ML-HSE06 + SOC gives In₀.₃₁₂₅Al₀.₃₁₂₅Ga₀.₃₇₅As₀.₄₃₇₅Sb₀.₅₆₂₅/InₓAl₁₋ₓAs (x = 0.125) grown on InP(001) (remark: this method failed a lab check) a valence-band edge of In₀.₃₁₂₅Al₀.₃₁₂₅Ga₀.₃₇₅As₀.₄₃₇₅Sb₀.₅₆₂₅ above that of In₀.₁₂₅Al₀.₈₇₅As of 0.8 eV.

ML-DFT (r2SCAN) gives PbSbO₂Br [#59] a shear modulus G of 20 GPa.

ML-DFT (r2SCAN) predicts that CuNb₂Si₂ [#127] has a plasma energy of 3.2 eV.

ML-r2SCAN+rVV10 predicts that Ti₂AlN(0001)/TmAu(110), fit 3 (remark: this method failed a lab check) has an interface separation energy of 3.3 J/m².

ML-r2SCAN+rVV10 gives Ti₅Si₄(001)/SrF₂(111) (remark: this method failed a lab check) an interface separation energy of 1.0 J/m².

ML-hybrid DFT (HSE06) gives LaMgIO6 [P312] a predicted bandgap energy of 4.7 eV.

ML-r2SCAN+rVV10 gives Y2ZnSe4 [Fd-3m] (at 300 K) a lattice thermal conductivity without isotope scattering of 4 W/m·K.

ML-r2SCAN+rVV10 predicts that amorphous La45Mg33Sc22 oxide (remark: a learned potential made the glass) has an E of 98 GPa.

ML-DFT (r2SCAN) gives a neutral missing Ba atom in Cd₂Sc₃Y₃BaO₁₅ [#2] (Ba-rich growth conditions) a defect formation energy of 8.7 eV.

ML-DFT (r2SCAN) gives an amorphous SiO₂–HfO₂ dielectric stack incorporating a layer of Ho–U–O with cation fractions of 75% Ho and 25% U (remark: a learned potential made the glass; this method failed a lab check; the HfO2 is largely crystalline) a shift in threshold voltage of -0.23 V.

ML-DFT (r2SCAN) predicts that Co₂Mg₄Sc₅ [#55] has a shear modulus G of 29 GPa.

ML-r2SCAN+rVV10 and HSE06 predicts that Sn₂PbBr₆ [#166] has a static k value of 27.

ML-r2SCAN+rVV10 with HSE06 band edges predicts that VIr₃(111) deposited on Ta₃N₅(001) (remark: this method failed a lab check) has an n-type Schottky barrier of 0.4 eV.

ML-HSE06 + SOC gives GaN/In0.3125Al0.6875N on Al0.5Ga0.5N(10−10) (remark: this method failed a lab check) a conduction-band edge of In₀.₃₁₂₅Al₀.₆₈₇₅N above that of GaN of -0.3 eV.

ML-r2SCAN with HSE06 band edges predicts that a Te-for-I substitution in Bi₂DyO₄I [#123] (remark: further charges may be stable; 4f levels left out) has a (0/-) acceptor level above the valence band of 1.1 eV.

ML-r2SCAN with HSE06 band edges gives a native Ag interstitial in AgAsS₃ [#63] (at the defect's most favorable μ limit) (remark: further charges may be stable) an energy of defect formation with the Fermi level at the gap centre of 0.7 eV.

ML-DFT (r2SCAN) gives PtPd₂MgO₆ [#65] a predicted bandgap energy of 0.0 eV.

ML-r2SCAN+U predicts that FeNiSmCaO₆ [#2] has a plasma energy of 1.9 eV.

ML-hybrid DFT (HSE06) gives PtMg(SeO4)2 [P21/c] a high-frequency dielectric constant of 3.2.

ML-r2SCAN+rVV10 gives amorphous Si₀.₉₄₄C₀.₀₅₆:H (11 at.% H, 2.339 g/cm3) (remark: a learned potential made the glass) an energy of formation from the elements of 0.3 eV atom⁻¹.

ML-DFT (PBEsol) gives ZnAc₃Se [#62] a ρ(300 K) of 148 μΩ cm.

ML-r2SCAN+rVV10 predicts that CuLu₂KSe₄ [#63] has an incompressibility of 55 GPa.

ML-DFT (r2SCAN) predicts that CoLa₂P₄ (102) [#115] has a surface energy σ of 0.9 J/m².

ML-HSE06 + SOC predicts that InP/In0.0625Ga0.9375As0.6875Sb0.3125 on InP(001) (remark: this method failed a lab check) has a valence-band edge of InP above that of In₀.₀₆₂₅Ga₀.₉₃₇₅As₀.₆₈₇₅Sb₀.₃₁₂₅ of -0.8 eV.